ML estimates for materials that may not exist (not calculations).

Ta2C on AlGaSb2(001) / ML-r²SCAN with HSE06 band edges (remark: this method failed a lab check) / n-type Schottky barrier 0.44 eV
film of PtGe on 6H-SiC (000-1) / ML-r²SCAN with HSE06 band edges (remark: this method failed a lab check) / n-type Schottky barrier 0.98 eV
film of ErPt2 on AlN (0001) / ML-r²SCAN with HSE06 band edges (remark: this method failed a lab check; 4f levels left out) / n-type Schottky barrier 3.06 eV
film of Nb3Ir on Si (001), with Se segregated at the interface / ML-r²SCAN with HSE06 band edges (remark: this method failed a lab check) / n-type Schottky barrier 0.35 eV
film of AuPb2 on 6H-SiC (0001) / ML-r²SCAN with HSE06 band edges (remark: this method failed a lab check) / n-type Schottky barrier 1.18 eV
film of ZrH on Si (111), with Te segregated at the interface / ML-r²SCAN with HSE06 band edges (remark: this method failed a lab check) / n-type Schottky barrier 0.26 eV
film of NbCr2 on AlN (000-1) / ML-r²SCAN with HSE06 band edges (remark: this method failed a lab check) / n-type Schottky barrier 1.94 eV
film of WN on Cd2SeTe (001) / ML-r²SCAN with HSE06 band edges (remark: this method failed a lab check) / n-type Schottky barrier 0.00 eV
Hf5Sn3 on InAs(001) / ML-r²SCAN with HSE06 band edges (remark: this method failed a lab check) / n-type Schottky barrier -0.38 eV
film of PtSn on GaP (001) / ML-r²SCAN with HSE06 band edges (remark: this method failed a lab check) / n-type Schottky barrier 1.35 eV
film of PtSn on α-Ga2O3 (11-20) / ML-r²SCAN with HSE06 band edges (remark: this method failed a lab check) / n-type Schottky barrier 0.91 eV
film of ZrMo2 on AlN (10-10) / ML-r²SCAN with HSE06 band edges (remark: this method failed a lab check) / n-type Schottky barrier 2.57 eV
film of ZrCu5 on Si (001), with In segregated at the interface / ML-r²SCAN with HSE06 band edges (remark: this method failed a lab check) / n-type Schottky barrier 0.34 eV
film of ScPd2Ga on Si (111) / ML-r²SCAN with HSE06 band edges (remark: this method failed a lab check) / n-type Schottky barrier 0.40 eV
TiFe2 on H-terminated diamond(001) / ML-r²SCAN with HSE06 band edges (remark: this method failed a lab check) / n-type Schottky barrier 4.40 eV
TiNi on InAs(110) / ML-r²SCAN with HSE06 band edges (remark: this method failed a lab check) / n-type Schottky barrier -0.53 eV
film of RhPb on InGaAs2 (001) / ML-r²SCAN with HSE06 band edges (remark: this method failed a lab check) / n-type Schottky barrier 0.01 eV
film of V2Ga5 on AlGaN2 (10-10) / ML-r²SCAN with HSE06 band edges (remark: this method failed a lab check) / n-type Schottky barrier 1.66 eV
film of TiC on Ge (111) / ML-r²SCAN with HSE06 band edges (remark: this method failed a lab check) / n-type Schottky barrier 0.49 eV
film of AuSn on InAs (001) / ML-r²SCAN with HSE06 band edges (remark: this method failed a lab check) / n-type Schottky barrier -0.36 eV
film of LuB2 on Ge (111) / ML-r²SCAN with HSE06 band edges (remark: this method failed a lab check) / n-type Schottky barrier 0.45 eV
film of YRh on AlGaSb2 (001) / ML-r²SCAN with HSE06 band edges (remark: this method failed a lab check) / n-type Schottky barrier 0.23 eV
film of V3Pd on Ga2AsSb (001) / ML-r²SCAN with HSE06 band edges (remark: this method failed a lab check) / n-type Schottky barrier 0.18 eV
film of TaN on β-Ga2O3 (100) / ML-r²SCAN with HSE06 band edges (remark: this method failed a lab check) / n-type Schottky barrier 0.24 eV